Calculated results with some random noise added

* c-Si, Ge-Ni pair (Ge(Si)–Ni(i)): approximate HSE06 (remark: Ge_Si–Ni_i(+1) is lower with its parts further apart) binding energy of the complex (Ge(Si)^0 + Ni(i)^0 + h⁺ -> (Ge(Si)–Ni(i))^+, positive means attraction) 0.36 eV